Estimated by a model fitted to DFT

[ML-r2SCAN+rVV10] Pnnm Zr2Se(010) on Pm-3m Sc3InN(111): work of separation = 2.44 J/m²
[ML-r2SCAN+rVV10] HoTl(110)/ZrW2(100): work of separation = 3.38 J/m²
[ML-r2SCAN+rVV10] Ba3P4(100)/SrMg2N2(0001): work of separation = 0.91 J/m²
[ML-r2SCAN+rVV10] P63/mmc Ru(0001) on R-3m Sr2NBr(10-14) (remark: this method failed a lab check: work of separation): work of separation = 1.29 J/m²